| Crystal | Space group | Functional | Result |
|---|---|---|---|
| Nb5Ir4Au | #123 | ML-r²SCAN | states at Fermi level with spin-orbit coupling 0.78 per eV per atom |
| Cu4AgZn3 | #123 | ML-r²SCAN | reflectance (650 nm) 93.0 % |
| Li2Ag3Pd4Ga | #82 | ML-r²SCAN | resistivity times mean free path along best axis 13.1 ×10⁻¹⁶ Ω m² |
| PdAuCu2 | #164 | ML-r²SCAN | interband ε2 (5 eV) 5.02 |